Q: What does ML-r2SCAN give for AsGaLi6O7 (Cc)?
A: The hole density of states mass is 10 m_e.

Task: estimate the ML-r2SCAN result for TlNiClO6 (P312).
Answer: hole density of states mass 11 m_e

Task: estimate the ML-r2SCAN result for B2O3 (P63mc).
Answer: hole density of states mass 6 m_e

Q: What does ML-r2SCAN give for Cd2Na15O16P2Yb (P4/nmm)?
A: The hole density of states mass is 14 m_e.

Q: What does ML-r2SCAN+U give for CaTi(PO4)2 (P21/m)?
A: The hole density of states mass is 9 m_e.

Task: estimate the ML-r2SCAN result for B3Gd2In2O13P (P-1).
Answer: hole density of states mass 8 m_e

Q: What does ML-r2SCAN give for F2H3K3Rb2 (Pc)?
A: The hole density of states mass is 9 m_e.

Task: estimate the ML-r2SCAN+U result for CrKS4Sn (Pm).
Answer: hole density of states mass 3.6 m_e

Task: estimate the ML-r2SCAN+rVV10 result for CoK4P2S8 (P-1).
Answer: hole density of states mass 9 m_e

Task: estimate the ML-r2SCAN result for LiO4Rb2Ta (I-4).
Answer: hole density of states mass 17 m_e

Q: What does ML-r2SCAN give for FRhS (F-43m)?
A: The hole density of states mass is 12 m_e.

Task: estimate the ML-r2SCAN result for NaInF4 (C2/c).
Answer: hole density of states mass 12 m_e

Q: What does ML-r2SCAN+rVV10 give for C10H12Cl2N2 (P21/c)?
A: The hole density of states mass is 8 m_e.

Task: estimate the ML-r2SCAN+U result for O4PoPu (I41/amd).
Answer: hole density of states mass 5 m_e

Task: estimate the ML-r2SCAN result for Ca4Nb6O26SrTi3 (Cmcm).
Answer: hole density of states mass 5 m_e

Task: estimate the ML-r2SCAN result for BaPbYTlO6 (F-43m).
Answer: hole density of states mass 7 m_e

Q: What does ML-r2SCAN give for O7S3Sc4Si2 (I41/amd)?
A: The hole density of states mass is 3.3 m_e.

Task: estimate the ML-r2SCAN+rVV10 result for K2PaI2Cl4 (Fmmm).
Answer: hole density of states mass 18 m_e

Task: estimate the ML-r2SCAN result for LiS6Sc2Ta (P1).
Answer: hole density of states mass 1.6 m_e

Task: estimate the ML-r2SCAN+U result for GeO6Sr2Zr (Fm-3m).
Answer: hole density of states mass 6 m_e

Q: What does ML-r2SCAN+U give for LiO4Re (P-1)?
A: The hole density of states mass is 14 m_e.

Task: estimate the ML-r2SCAN+rVV10 result for ZnHfCl6 (P-31c).
Answer: hole density of states mass 10 m_e

Q: What does ML-r2SCAN+rVV10 give for Cl4GaI (C2/c)?
A: The hole density of states mass is 9 m_e.

Q: What does ML-r2SCAN give for BrCIN2Sr2 (Cm)?
A: The hole density of states mass is 4 m_e.

Q: What does ML-r2SCAN+rVV10 give for Br6Fr2Nb (Pm-3n)?
A: The hole density of states mass is 7 m_e.

Q: What does ML-r2SCAN give for Al4NbO8 (C2/m)?
A: The hole density of states mass is 8 m_e.

Task: estimate the ML-r2SCAN result for Na3Sc3Se8Te (R-3m).
Answer: hole density of states mass 2.4 m_e

Task: estimate the ML-r2SCAN result for AlO12Re3 (Ia-3).
Answer: hole density of states mass 18 m_e

Q: What does ML-r2SCAN give for CuCoS2 (R-3m)?
A: The hole density of states mass is 4 m_e.

Q: What does ML-r2SCAN+rVV10 give for Ba2Cl7CrRb2Sb (R3m)?
A: The hole density of states mass is 8 m_e.

Task: estimate the ML-r2SCAN result for Rb2SiTe3 (Cmc21).
Answer: hole density of states mass 2.1 m_e

Task: estimate the ML-r2SCAN+rVV10 result for SrCa2SnS4 (P2/m).
Answer: hole density of states mass 1.1 m_e